# ML estimates for materials that may not exist

Calculations on the interface between CoAl(110) and MgCO3(10−14) (calcite type) with ML-r²SCAN+rVV10 with HSE06 band edges yield an electron barrier of 2.74 eV.